Calculated results with some random noise added

Compound  Space group  Case  Theory  Remark  Result
HfZrO$_{4}$  Pc  La–Y defect pair (La$_\text{Hf}$–Y$_\text{Hf}$), atomically ordered alloy  approximate HSE06  the host may rearrange around La_Hf–Y_Hf(+2); the host may rearrange around La_Hf–Y_Hf(+1)  double donor level (2+/+) above E$_{v}$ 0.84 eV
4H-SiC  -  Ga–Sc defect pair (Ga$_\text{Si}$–Sc$_\text{Si}$)  approximate HSE06  -  acceptor level (0/-) above E$_{v}$ 0.4 eV
monoclinic HfO$_{2}$  P2$_{1}$/c  F–N defect pair (F$_\text{O}$–N$_\text{O}$)  approximate HSE06  -  transition level (3+/0) above E$_{v}$ 1.93 eV
diamond (C)  -  vacancy–H defect pair (V$_\text{C}$–H$_\text{i}$)  approximate HSE06  -  double acceptor level (-/2-) above E$_{v}$ 4.74 eV
α-Al$_{2}$O$_{3}$  -  N–Si defect pair (N$_\text{O}$–Si$_\text{Al}$)  approximate HSE06  N_O–Si_Al(+4) may not be converged  transition level (4+/3+) above E$_{v}$ 1.14 eV